# Learned estimates of DFT results for known or invented materials

Task: estimate the ML model of a dielectric-dependent hybrid+SOC result for AlInO3/PbTiO3 on SrHf0.75Ti0.25O3(001) (remark: this method failed a lab check).
Answer: conduction-band offset (PbTiO$_{3}$ minus AlInO$_{3}$) -0.99 eV

Q: What does an ML model of a dielectric-dependent hybrid+SOC give for the Sr$_{0.5}$Ca$_{0.5}$TiO$_{3}$/LaSc$_{0.75}$Lu$_{0.25}$O$_{3}$ interface grown on BaTiO$_{3}$(001) (remark: this method failed a lab check)?
A: The conduction-band offset (LaSc$_{0.75}$Lu$_{0.25}$O$_{3}$ minus Sr$_{0.5}$Ca$_{0.5}$TiO$_{3}$) is 2.73 eV.

Task: estimate the ML model of a dielectric-dependent hybrid+SOC result for the Ba$_{0.5}$Pb$_{0.5}$SnO$_{3}$/LaInO$_{3}$ interface grown on LaInO$_{3}$(001) (remark: this method failed a lab check).
Answer: conduction-band offset (LaInO$_{3}$ minus Ba$_{0.5}$Pb$_{0.5}$SnO$_{3}$) 1.99 eV

Task: estimate the ML model of a dielectric-dependent hybrid+SOC result for the Ca$_{0.5}$Pb$_{0.5}$Zr$_{0.75}$Sn$_{0.25}$O$_{3}$/Ba$_{0.5}$Sr$_{0.5}$Zr$_{0.75}$Sn$_{0.25}$O$_{3}$ interface grown on La$_{0.5}$Bi$_{0.5}$In$_{0.5}$Y$_{0.5}$O$_{3}$(001) (remark: this method failed a lab check).
Answer: conduction-band offset (Ba$_{0.5}$Sr$_{0.5}$Zr$_{0.75}$Sn$_{0.25}$O$_{3}$ minus Ca$_{0.5}$Pb$_{0.5}$Zr$_{0.75}$Sn$_{0.25}$O$_{3}$) 0.14 eV

Task: estimate the ML model of a dielectric-dependent hybrid+SOC result for KNbO3/KTa0.5Nb0.5O3 on KTa0.5Sb0.5O3(001) (remark: this method failed a lab check).
Answer: conduction-band offset (KTa$_{0.5}$Nb$_{0.5}$O$_{3}$ minus KNbO$_{3}$) 0.25 eV

Task: estimate the ML model of a dielectric-dependent hybrid+SOC result for the β-(Al$_{0.375}$Ga$_{0.625}$)$_{2}$O$_{3}$/β-Al$_{0.25}$In$_{0.25}$Ga$_{1.5}$O$_{3}$ interface grown on β-Al$_{1.5}$Ga$_{0.5}$O$_{3}$(−201) (remark: this method failed a lab check).
Answer: conduction-band offset (β-Al$_{0.25}$In$_{0.25}$Ga$_{1.5}$O$_{3}$ minus β-Al$_{0.75}$Ga$_{1.25}$O$_{3}$) -0.61 eV

Q: What does an ML model of a dielectric-dependent hybrid+SOC give for the SrSnO$_{3}$/LaScO$_{3}$ interface grown on Ba$_{0.5}$Pb$_{0.5}$Hf$_{0.75}$Sn$_{0.25}$O$_{3}$(001) (remark: this method failed a lab check)?
A: The conduction-band offset (LaScO$_{3}$ minus SrSnO$_{3}$) is 2.61 eV.

Q: What does an ML model of a dielectric-dependent hybrid+SOC give for BaZrO3/La0.5Y0.5ScO3 on Ca0.5Pb0.5HfO3(001) (remark: this method failed a lab check)?
A: The conduction-band offset (La$_{0.5}$Y$_{0.5}$ScO$_{3}$ minus BaZrO$_{3}$) is 1.45 eV.